formula  space group  method  interband ε2 (3 eV)
Co4Mg3V  I4/mmm  ML-DFT-r2SCAN  16
CaSiY  Cmcm  ML-r²SCAN+rVV10  10
In2La3Sr  Pmm2  ML-DFT-r2SCAN  9
BRh3  Pnma  ML-DFT-r2SCAN  14
AlAuCuPd  F-43m  ML-DFT-r2SCAN  6.2
RhScTa6  Amm2  ML-DFT-r2SCAN  15
Cu2K2Te4U  C2/m  ML-r²SCAN+rVV10  5.7
chromium monosilicide  P21/c  ML-DFT-r2SCAN  14
Al3Ca3PdSi2  P-62m  ML-DFT-r2SCAN  15
As3Ca2Pd4Si  P-4m2  ML-DFT-r2SCAN  5.7
Bi3Fe6La8SbSe12  R-3m  ML-r²SCAN+rVV10  9
AlB2Ir5Mg2  P4/mbm  ML-DFT-r2SCAN  12
BBaRhSn2  I4mm  ML-DFT-r2SCAN  12
B12Cr  I4/mmm  ML-DFT-r2SCAN  11
Au8Cu4Y  Pn-3m  ML-DFT-r2SCAN  9
Ag8Al7Hf2Ti2Zn3  P4/mmm  ML-DFT-r2SCAN  16